A dilute S solute in Cu [Fm-3m] was studied in ML-r2SCAN, where its E_sol relative to the pure solute element equals 0.7 eV.